Wherever a method is named below, the value is a machine-learned estimate of what it would give, not a calculation or measurement. Some random noise has been added.

With exchange and correlation described by ML-predicted HSE06, the binding energy (separated minus paired, all defects neutral) for an added H atom on top of the layer paired with the Li-on-Mo substitution at nearest-neighbour distance in ML MoS2 is 2.5 eV.
Entry for a vacancy decorated with three In on adjacent substitutional sites in silicon-I after capturing Mn at an interstitial site: ML-predicted HSE06 trapping energy (energy released when the neutral cluster binds one more neutral interstitial) = 1.75 eV.
For an interface holding F at a dose of 2.2e14 cm^-2 between Pd(111) and tetragonal zirconia-type HfO2(101) (remark: this method failed a lab check: a work of adhesion's change between two substrates), ML-predicted r²SCAN+rVV10 gives the interfacial work of separation as 1.25 J/m2.
Turning to carbon-site sulfur adjacent to an interstitial scandium atom in 3C-SiC, the ML-predicted HSE06 binding energy (positive if they attract) (between neutral defects) amounts to about 0.41 eV.
In the ML-predicted r²SCAN+rVV10 description of TiC(001) covered first with Cl at 5.8 atoms per nm² and then with Mg(0001) (remark: this method has passed no lab check, and failed one on pairs that react), the work of separation is 0.89 J/m2.
For Pd on Si's site next to interstitial Pd in diamond cubic Si (Fd-3m), we find the ML-predicted HSE06 binding energy E_b (neutral pair from neutral constituents, isolated defects minus complex) to be 1.38 eV.
In the case of SrO(001) covered first with 1.1e15 B atoms per square centimetre and then with Ag(001) (remark: this method failed a lab check: a work of adhesion's change between two substrates), the relaxed film-substrate work of separation from ML-predicted r²SCAN+rVV10 is 1.3 J/m2.
